Values estimated by a neural network for possibly hypothetical materials (not simulated directly)

We ran ML-r²SCAN on LaNi2Ga2 [I4/mmm] and found that its formation energy is -0.55 eV per atom. When CsTi3InSn4 [P6/mmm] is calculated with ML-r2SCAN+rVV10, the plasma frequency is 2.49 eV. When Pa-3 PdAs2(110) on F-43m InSb(110) is calculated with ML-r2SCAN+rVV10 with HSE06 band edges (remark: this method failed a lab check), the electron barrier is -0.09 eV. We ran ML-r²SCAN on amorphous Ti79H21 at 1.947 g/cm³ (remark: a learned potential made the glass) and found that its static dielectric constant is 15.2. When the (112) surface of LaOs2Si2 [I4/mmm] is calculated with ML-r²SCAN, the surface energy is 1.85 J/m². We ran ML-r²SCAN on beryllium in tantalum at 750 K and found that its free energy of segregation to grain boundaries is -1.79 eV. We ran ML-r²SCAN on the Nb<sub>5</sub>Si<sub>3</sub>–InAlAs<sub>2</sub> (001) interface and found that its interface energy is 1.04 J/m². When double-layer Hg<sub>2</sub>Fe<sub>2</sub>Se<sub>5</sub> is calculated with ML-r2SCAN+rVV10 (remark: this method failed a lab check), the work of separation is 0.345 J/m².